cubic Ti3AlN(100) on a cubic HoNiSb(100) substrate was studied in ML-r²SCAN+rVV10 with HSE06 band edges (remark: this method failed a lab check; 4f levels left out), where its electron Schottky barrier equals 0.2 eV.

cubic YPt3(100) on a hexagonal AlN(10-10) substrate, fit 2 was studied in ML-r²SCAN+rVV10 with HSE06 band edges (remark: this method failed a lab check), where its electron Schottky barrier equals 3.3 eV.

cubic TiN(100) on a monoclinic HfZrO4(10-2) [ferroelectric hafnia (210)] substrate was studied in ML-r²SCAN+rVV10 with HSE06 band edges (remark: this method failed a lab check), where its electron Schottky barrier equals 1.4 eV.

Within ML-r²SCAN+rVV10 with HSE06 band edges, orthorhombic Pd2B(010) on an orthorhombic Bi2TeO6(010) substrate (remark: this method failed a lab check) is found to have an electron Schottky barrier of 0.5 eV.

Within ML-r²SCAN+rVV10 with HSE06 band edges, cubic LaNi2(111) on a SiO2(001) (I-42d) substrate (remark: this method failed a lab check) is found to have an electron Schottky barrier of 2.3 eV.

cubic CuS2(100) on a rhombohedral BaSnF6(11-20) substrate was studied in ML-r²SCAN+rVV10 with HSE06 band edges (remark: this method failed a lab check), where its electron Schottky barrier equals 2.0 eV.

Fd-3m Fe3O4(111) on R-3c AlF3(10-11) was studied in ML-r²SCAN+rVV10 with HSE06 band edges (remark: this method failed a lab check), where its electron Schottky barrier equals 3.6 eV.

Within ML-r²SCAN+rVV10 with HSE06 band edges, hexagonal Ni3N(0001) on a hexagonal MnTe(11-20) substrate (remark: this method failed a lab check) is found to have an electron Schottky barrier of 0.6 eV.

Within ML-r²SCAN+rVV10 with HSE06 band edges, cubic ZrN(100) on a cubic KBr(100) substrate (remark: this method failed a lab check) is found to have an electron Schottky barrier of 0.4 eV.

cubic Ir(100) on a cubic AlAs(110) substrate was studied in ML-r²SCAN+rVV10 with HSE06 band edges (remark: this method failed a lab check), where its electron Schottky barrier equals 0.8 eV.

P63/mmc C(0001) on Pmc21 InGaN2(100) [wurtzite (11-20)] was studied in ML-r²SCAN+rVV10 with HSE06 band edges (remark: this method failed a lab check), where its electron Schottky barrier equals 0.6 eV.

hexagonal YB2(10-11) on a cubic Si(110) substrate was studied in ML-r²SCAN+rVV10 with HSE06 band edges (remark: this method failed a lab check), where its electron Schottky barrier equals 0.6 eV.

Fm-3m Pt(111) on P-421m BaTe3(100) was studied in ML-r²SCAN+rVV10 with HSE06 band edges (remark: this method failed a lab check), where its electron Schottky barrier equals 0.9 eV.

Within ML-r²SCAN+rVV10 with HSE06 band edges, hexagonal TiB2(0001) on a tetragonal Ba4As2O(001) substrate (remark: this method failed a lab check) is found to have an electron Schottky barrier of 0.6 eV.

Within ML-r²SCAN+rVV10 with HSE06 band edges, hexagonal Hf(0001) on a cubic Bi2Sn2O7(110) substrate (remark: this method failed a lab check) is found to have an electron Schottky barrier of 0.6 eV.

Within ML-r²SCAN+rVV10 with HSE06 band edges, Pm-3m SrMg(111) on Cmcm Gd3NbO7(111), fit 2 (remark: this method failed a lab check; 4f levels left out) is found to have an electron Schottky barrier of 0.3 eV.

Within ML-r²SCAN+rVV10 with HSE06 band edges, hexagonal Pt2Si3(0001) on a monoclinic Ta2O5(100) substrate (remark: this method failed a lab check) is found to have an electron Schottky barrier of 0.4 eV.

Within ML-r²SCAN+rVV10 with HSE06 band edges, cubic Ni(100) on a trigonal La2O2S(01-11) substrate (remark: this method failed a lab check) is found to have an electron Schottky barrier of 1.3 eV.

Within ML-r²SCAN+rVV10 with HSE06 band edges, Cmcm Hf3AlN(001) on I41/amd TaBO4(110) (remark: this method failed a lab check) is found to have an electron Schottky barrier of 0.8 eV.

Within ML-r²SCAN+rVV10 with HSE06 band edges, monoclinic Ir4Si5(001) on a cubic BaSe(100) substrate (remark: this method failed a lab check) is found to have an electron Schottky barrier of 0.7 eV.

tetragonal Ba2Nb5O9(001) on an orthorhombic CaSO4(010) substrate was studied in ML-r²SCAN+rVV10 with HSE06 band edges (remark: this method failed a lab check), where its electron Schottky barrier equals 2.3 eV.

Within ML-r²SCAN+rVV10 with HSE06 band edges, hexagonal AuSn(10-11) on a cubic ZnTe(100) substrate (remark: this method failed a lab check) is found to have an electron Schottky barrier of 1.4 eV.

hexagonal LaZn5(0001) on a rhombohedral CdCN2(01-12) substrate was studied in ML-r²SCAN+rVV10 with HSE06 band edges (remark: this method failed a lab check), where its electron Schottky barrier equals 1.7 eV.

Within ML-r²SCAN+rVV10 with HSE06 band edges, hexagonal Ti(10-11) on a triclinic HfZrO4(110) [baddeleyite (110)] substrate (remark: this method failed a lab check) is found to have an electron Schottky barrier of 0.8 eV.